We used a machine-learned model to estimate what the named method would give for every value below; these are not calculations or measurements. Some random noise has been added.

According to ML-estimated HSE06, the pairwise binding energy for one Br atom in place of a host O atom paired with one Mn atom in an interstitial position at nearest-neighbour distance in rutile GeO2 (remark: all defects neutral) equals -0.84 eV.
Checked the ML-estimated HSE06 defect-pair binding energy (all species neutral, positive for attraction) for the Sc-on-In substitution and the Li interstitial in adjacent positions in the InP (F-43m) lattice and got 0.98 eV.
For the binding energy (energy released when two neutral defects form a neutral pair) of a pair of adjacent defects in InP comprising one Nb atom in place of a host In atom and the P vacancy, ML-estimated HSE06 yields 0.3 eV.
The ML-estimated HSE06 result for the binding energy (neutral pair relative to its separate neutral parts, positive if bound) of a pair of adjacent defects in bixbyite In2O3 comprising one As atom in place of a host In atom and interstitial O is 1.22 eV.
For a complex of the N-on-P substitution and substitutional Fe on the In site at nearest-neighbour separation in InP (F-43m), the ML-estimated HSE06 binding energy (neutral pair relative to its separate neutral parts, positive if bound) is -0.1 eV.
Q: What is the ML-estimated HSE06 binding energy (separated minus paired, all defects neutral) for the nearest-neighbour pair of substitutional O on the As site and one Ag atom in place of a host Ga atom in zinc-blende GaAs? A: 2.0 eV.
Note that the ML-estimated HSE06 binding energy (cost of moving the two defects far apart, all species neutral) for As occupying one Zn site and interstitial F side by side in ZnO (P63mc) is 3.2 eV.
In ML-estimated HSE06, the pairing energy (isolated neutral defects minus neutral pair, positive if bound) associated with the Be-on-Zr substitution as a nearest neighbour of a vacancy left by a missing Si atom in zircon, ZrSiO4 is about 3.33 eV.
If you need the pairing energy (isolated neutral defects minus neutral pair, positive if bound) for fluorite CaF2 with the As_F substitutional defect sitting right next to the Hf interstitial, ML-estimated HSE06 gives about 6.3 eV.
Entry for the nearest-neighbour pair of an extra W atom between lattice sites and Se occupying one C site in 4H-SiC: ML-estimated HSE06 neutral-pair binding energy (positive when the pair is more stable than its separate neutral parts) = 0.63 eV.
